At the ML model of a dielectric-dependent hybrid with spin–orbit coupling level, β-Al0.5In0.25Ga1.25O3/β-Al1.5In0.5O3 on β-Ga2O3(010) (remark: this method failed a lab check) shows a conduction band step from β-Al0.5In0.25Ga1.25O3 to β-Al1.5In0.5O3 of 0.58 eV.

According to an ML model of a dielectric-dependent hybrid with spin–orbit coupling, Na0.5Ag0.5SbO3/Ba0.5Pb0.5Hf0.25Ti0.75O3 on K0.5Ag0.5TaO3(001) (remark: this method failed a lab check) has a conduction band step from Na0.5Ag0.5SbO3 to Ba0.5Pb0.5Hf0.25Ti0.75O3 of 1.56 eV.

According to an ML model of a dielectric-dependent hybrid with spin–orbit coupling, the Bi0.5La0.5LuO3–CaZrO3 heterointerface (substrate: PrScO3(001)) (remark: this method failed a lab check) has a conduction band step from La0.5Bi0.5LuO3 to CaZrO3 of 0.87 eV.

At the ML model of a dielectric-dependent hybrid with spin–orbit coupling level, the β-Ga0.75Al1.25O3–β-Ga0.5Al1.5O3 heterointerface (substrate: β-Al0.25In0.25Ga1.5O3(010)) (remark: this method failed a lab check) shows a conduction band step from β-Al1.25Ga0.75O3 to β-Al1.5Ga0.5O3 of 0.17 eV.

According to an ML model of a dielectric-dependent hybrid with spin–orbit coupling, the β-In0.25Al0.75GaO3–β-Ga0.5Al1.5O3 heterointerface (substrate: β-Al1.5Ga0.5O3(−201)) (remark: this method failed a lab check) has a conduction band step from β-Al0.75In0.25GaO3 to β-Al1.5Ga0.5O3 of 0.85 eV.

At the ML model of a dielectric-dependent hybrid with spin–orbit coupling level, the β-Ga0.5Al1.5O3–β-Al1.25In0.5Ga0.25O3 heterointerface (substrate: β-AlIn0.25Ga0.75O3(001)) (remark: this method failed a lab check) shows a conduction band step from β-Al1.5Ga0.5O3 to β-Al1.25In0.5Ga0.25O3 of -0.85 eV.

According to an ML model of a dielectric-dependent hybrid with spin–orbit coupling, the Y0.5La0.5ScO3–Sr0.5Ca0.5Hf0.25Sn0.75O3 heterointerface (substrate: SrTi0.5Ge0.5O3(001)) (remark: this method failed a lab check) has a conduction band step from La0.5Y0.5ScO3 to Sr0.5Ca0.5Hf0.25Sn0.75O3 of -1.41 eV.

At the ML model of a dielectric-dependent hybrid with spin–orbit coupling level, AgNbO3/BiGaO3 on SrTiO3(001) (remark: this method failed a lab check) shows a conduction band step from AgNbO3 to BiGaO3 of 1.01 eV.